Machine-learning estimates, not calculations

HfB12(111) grown on CsH(100) was studied in ML-predicted r2SCAN+rVV10 (remark: this method failed a lab check: work of separation), where its work of separation equals 0.57 J/m².
Bi12SiO20(110) grown on polar orthorhombic ZrO2(110) was studied in ML-predicted r2SCAN+rVV10, where its work of separation equals 1.72 J/m².
Within ML-predicted r2SCAN+rVV10, BP(110) grown on Na2S(110) is found to have a work of separation of 0.71 J/m².
ZrRh3(110) grown on BaMgF4(010) was studied in ML-predicted r2SCAN+rVV10 (remark: this method failed a lab check: work of separation), where its work of separation equals 1.14 J/m².
Sn(110) grown on Ba2MgWO6(100) was studied in ML-predicted r2SCAN+rVV10 (remark: this method failed a lab check: work of separation), where its work of separation equals 0.77 J/m².
Within ML-predicted r2SCAN+rVV10, Ni(100) grown on NbPd3(001) is found to have a work of separation of 5.16 J/m².
Within ML-predicted r2SCAN+rVV10, In(101) grown on tetragonal GeO2(110) (remark: this method failed a lab check: work of separation) is found to have a work of separation of 0.84 J/m².
Within ML-predicted r2SCAN+rVV10, LaZn5(11-21) grown on AgCd2GaS4(100) (remark: this method failed a lab check: work of separation) is found to have a work of separation of 1.53 J/m².